# Values estimated by a neural network for real and hypothetical materials (not calculations)

According to an ML model of the study of adsorption in HSE06+D4 (starting from r2SCAN's structures), the (2-1-13) surface of Fe7O12 (R3) has a HSE06+D4 adsorption energy of fluorine of 0.62 eV.

At the ML-RPBE level, a (0001)-oriented Cr3GaMg2S8 surface (#166) shows a ΔE_H (RPBE) of -0.13 eV.

At the ML-RPBE level, a (1 0 0)-oriented Co2Ge2Nd surface (#139) shows a ΔE_C (RPBE) of 2.13 eV.

According to ML-RPBE, the (010) surface of Cu3WO5 (Pma2) has a ΔE_H (RPBE) of -0.18 eV.

At the ML model of the study of adsorption in HSE06+D4 (starting from r2SCAN's structures) level, a (1 0 0)-oriented Ba4InNb3Sn3Zr6 surface (#5) shows a HSE06+D4 adsorption energy of chlorine of -2.93 eV.

According to an ML model of the study of adsorption in HSE06+D4 (starting from r2SCAN's structures), a (1 1 1)-oriented CFe3Hf surface (#123) has an E_ads of OH (HSE06+D4) of -1.76 eV.

According to ML-RPBE, a (0001)-oriented HN3 surface (#164) has a ΔE_H (RPBE) of 1.39 eV.

According to ML-r²SCAN, a (1 0 2)-oriented Cu4SrY surface (#47) has a DFT-r2SCAN adsorption energy of atomic hydrogen of -0.63 eV.

According to an ML model of the study of adsorption in HSE06 (starting from r2SCAN's structures), a (1 1 0)-oriented AsHoO4 surface (#141) has an O adsorption energy (HSE06) of 3.70 eV.

According to ML-BEEF-vdW, on RPBE's structures, the (100) surface of Sc4AlGe7 (I-4m2) has an energy of adsorption Ead of hydrogen at the BEEF-vdW level of -0.20 eV.

At the ML model of the study of adsorption in HSE06 (starting from r2SCAN's structures) level, a (1 0 0)-oriented Cr2NiO7 surface (#4) shows a S adsorption energy (HSE06) of 1.21 eV.

At the ML-r²SCAN level, the (021) surface of Pa2U2Hf5P10 (P-1) shows a DFT-r2SCAN adsorption energy of atomic hydrogen of -0.38 eV.

At the ML-RPBE level, a (1 1 2)-oriented NiSn3Sr surface (#107) shows a ΔE_O (RPBE) of 0.07 eV.

According to an ML model of the study of adsorption in HSE06+D4 (starting from r2SCAN's structures), a (1 0 0)-oriented Ge3Mn2O8 surface (#12) has an E_ads of CO (HSE06+D4) of -0.46 eV.

At the ML model of the study of adsorption in HSE06+D4 (starting from r2SCAN's structures) level, the (11-21) surface of ScCo3GeC (P6/mmm) shows a HSE06+D4 adsorption energy of oxygen of -1.42 eV.

At the ML-RPBE level, the (210) surface of HfTi3Ge4 (Pnma) shows a ΔE_Cl (RPBE) of -1.41 eV.

According to an ML model of the study of adsorption in HSE06 (starting from r2SCAN's structures), a (10-10)-oriented Hf5N6Pb surface (#164) has a H adsorption energy (HSE06) of -0.82 eV.

At the ML-r²SCAN level, the (100) surface of BaIrO3 (Pnma) shows a DFT-r2SCAN adsorption energy of atomic hydrogen of -1.07 eV.

According to ML-RPBE, the (110) surface of InTaO4 (Pnc2) has a ΔE_H (RPBE) of -0.30 eV.

According to ML-r²SCAN, a (0 1 1)-oriented La5O7S6V3 surface (#59) has a DFT-r2SCAN adsorption energy of atomic hydrogen of -0.47 eV.

At the ML-RPBE level, a (0 0 1)-oriented CoTi3Zn surface (#11) shows a ΔE_H (RPBE) of -0.80 eV.

According to an ML model of the study of adsorption in HSE06+D4 (starting from r2SCAN's structures), a (11-23)-oriented O3RuTi surface (#161) has an E_ads of OH (HSE06+D4) of -0.85 eV.

According to an ML model of the study of adsorption in HSE06 (starting from r2SCAN's structures), a (1 0 7)-oriented Ni2Ta3 surface (#139) has a ΔE_ads(CO) at the HSE06 level of -2.73 eV.

According to ML-RPBE, a (1 0 0)-oriented N4Y3Zr surface (#221) has a ΔE_N (RPBE) of 0.56 eV.

At the ML model of the study of adsorption in HSE06+D4 (starting from r2SCAN's structures) level, a (1 1 -1)-oriented Os3Pr2Si6 surface (#15) shows a HSE06+D4 adsorption energy of hydrogen of -0.92 eV.

According to ML-RPBE, a (1 1 2)-oriented CoPt2Ti surface (#139) has a RPBE adsorption energy of COOH of -0.97 eV.

According to ML-RPBE, a (0 3 1)-oriented Cu3Eu9Gd4O8 surface (#44) has a ΔE_N (RPBE) of -1.09 eV.

According to an ML model of the study of adsorption in HSE06+D4 (starting from r2SCAN's structures), the (001) surface of Mg4IrGa (I4/mcm) has an E_ads of OH (HSE06+D4) of -1.66 eV.

According to ML-r²SCAN, a (1 0 3)-oriented Ga2Ge2Tb surface (#139) has a *CH3 adsorption energy ΔE from r2SCAN of 0.48 eV.

At the ML model of the study of adsorption in HSE06+D4 (starting from r2SCAN's structures) level, a (2 0 3)-oriented Al2AuHfIn3 surface (#65) shows an E_ads of CO (HSE06+D4) of -1.64 eV.

According to ML-RPBE, a (0 0 1)-oriented Co3Fe2Pt surface (#2) has a ΔE_O (RPBE) of 0.03 eV.

According to an ML model of the study of adsorption in HSE06 (starting from r2SCAN's structures), the (02-21) surface of Mn3Sn3SbF15 (R-3) has a ΔE_ads(CO) at the HSE06 level of -0.30 eV.